ordered P2Se0.75S2.25 in P-1, P-site Si (SiP), in the growth environment that most promotes this defect / ML-r2SCAN+rVV10 with HSE06 band edges (remark: further charges may be stable) / formation energy with Fermi level in mid gap: 1.6 eV